Estimated by a model fitted to DFT

With ML-estimated HSE06 hybrid DFT, we obtain for the B-O pair (B_C–O_i) in 3C-silicon carbide [F-43m] (remark: shallow levels aren't counted) a (1+/0) charge transition level above the VBM of 1.29 eV.

With surrogate HSE06 hybrid DFT, we obtain for P on Al's site next to a vacancy of O in θ-Al2O3 [C2/m] (remark: shallow levels aren't counted) a (1-/2-) charge transition level above the VBM of 5.57 eV.

With estimated HSE06 hybrid DFT, we obtain for the Ti-Ti pair (TiW–TiW) in 2H-tungsten diselenide (remark: shallow levels aren't counted) a (1-/2-) charge transition level above the VBM of 0.54 eV.

Calculations on the W-K pair (W_Ga–K_i) in wurtzite gallium nitride [P63mc] with ML-HSE06 hybrid DFT (remark: shallow levels aren't counted) yield a (3+/2+) charge transition level above the VBM of 1.38 eV.

Calculations on the P-N pair (P_Hf–N_i) in HfO2 (hafnium oxide) [Pca21] with estimated HSE06 hybrid DFT (remark: shallow levels aren't counted) yield a (4+/3+) charge transition level above the VBM of 1.61 eV.

With ML-predicted HSE06 hybrid DFT, we obtain for the Al-Ni pair (Al_N–Ni_i) in w-aluminum nitride (remark: shallow levels aren't counted) a (6+/5+) charge transition level above the VBM of 0.19 eV.

With ML-estimated HSE06 hybrid DFT, we obtain for Nb on Ga's site next to a vacancy of Ga in β-Ga2O3 [C2/m] (remark: shallow levels aren't counted) a (2+/1+) charge transition level above the VBM of 0.69 eV.

With ML-predicted HSE06 hybrid DFT, we obtain for the C-Na pair (C_Mg–Na_i) in rocksalt magnesium oxide (remark: shallow levels aren't counted) a (1-/2-) charge transition level above the VBM of 5.84 eV.